1. LaAlSi (space group I-4m2): ML-r²SCAN bulk modulus 78 GPa